Machine-learning estimates, not calculations

compound	theory	remark	W_sep [J/m²]
pentatitanium trisilicide (10-10) deposited on zirconium(10-11)	ML-estimated r2SCAN+rVV10	-	3.9
calcium bromide (100) deposited on Na3OCl(100)	ML-estimated r2SCAN+rVV10	-	1.05
LiGa(100) deposited on indium arsenide (100)	ML-estimated r2SCAN+rVV10	this method failed a lab check: work of separation	1.63
tantalum disilicide (10-10) deposited on aluminum arsenide (110)	ML-estimated r2SCAN+rVV10	this method failed a lab check: work of separation	1.81